# Learned estimates of DFT results for known or invented materials

ML-r2SCAN+rVV10 with HSE06 band edges run on Na4SnTe4 (space group No. 19), tellurium vacancy, at the chemical potential limit most favorable to the defect (remark: further charges may be stable) finished: formation energy with Fermi level in mid gap = 1.10 eV
ML-r²SCAN run on KZn4SbS7 (space group P63mc) finished: shear modulus = 25.2 GPa
ML-r2SCAN+rVV10 run on B13C2(01-12) [R-3m] deposited on Ni3Sn4(20-1) [C2/m], lattice match 2 (remark: this method failed a lab check) finished: work of separation = 2.86 J/m²
ML-r2SCAN+rVV10 run on Ac3In2BiTe3S6 (space group P23) finished: hole mass = 2.05 m_e
ML-r2SCAN with HSE06's shift run on Sr24.5Al16.2Nb3.1O56.3 glass (remark: a learned potential made the glass; this method failed a lab check) finished: estimated Tauc gap = 4.77 eV
ML-PBEsol run on Na2TaV8Se4S8 (space group Fmmm) finished: phonon-limited resistivity at 300 K = 197 μΩ cm
ML-r²SCAN run on Mg18Zr3ScGe2 (space group No. 132) finished: bulk modulus = 51.7 GPa
ML-r2SCAN+rVV10 run on amorphous Ca85B11Al4 oxide (remark: a learned potential made the glass) finished: density = 2.88 g/cm³
ML-r²SCAN run on K4HfGe3As2O13 (space group No. 14) finished: hole mass = 8.6 m_e
ML-r²SCAN run on LaGaCuIn5 (space group Imm2) finished: shear modulus = 20.3 GPa
ML-r2SCAN with HSE06 band edges run on LiMgZnInO4 (space group No. 119), oxygen-on-lithium antisite defect (remark: further charges may be stable) finished: transition level above valence band (+1/0) = 1.39 eV
ML-r2SCAN with HSE06's shift run on Al–Si–O–N glass (33.8 at.% Al, 9.5 at.% Si, 30.6 at.% O and 26.1 at.% N) (remark: a learned potential made the glass; this method failed a lab check) finished: estimated Tauc gap = 4.66 eV
ML-r2SCAN+rVV10 run on monolayer HfSe2 on AuIn2(111) finished: unrelaxed work of separation = 0.48 J/m²
ML-r²SCAN run on Ca3Au4In2 (space group No. 12) finished: estimated band gap = 0.00 eV
ML-HSE06+SOC run on In0.5625Al0.1875Ga0.25As/InAs0.75Sb0.25 on InAs(001) (remark: this method failed a lab check) finished: hole barrier from the first layer into the second = -0.26 eV
ML-r²SCAN run on AgTa(AsO4)2 (space group No. 164), (01-11) facet finished: ionization energy = 7.23 eV